Estimates for ideal, clean interfaces

crystal & method & remark & result \\
\hline
cubic LiTl (110) on top of titanium disilicide (111) (Fddd) & surrogate r2SCAN+rVV10 & - & work of separation (WoS) 1.32 J/m2 \\
P63/mmc Ti2AlN(0001) on P63/mmc Ti2GaN(10-11) & surrogate r2SCAN+rVV10 & - & work of separation (WoS) 4.15 J/m2 \\
cubic palladium (100) on top of orthorhombic ruthenium diboride (110) & surrogate r2SCAN+rVV10 & - & work of separation (WoS) 4.42 J/m2 \\
magnesium tungstate (010) (wolframite type) with a cerium (001) overlayer & surrogate r2SCAN+rVV10 & this method failed a lab check: a work of adhesion's change between two substrates & interfacial cleavage energy 1.97 J/m2 \\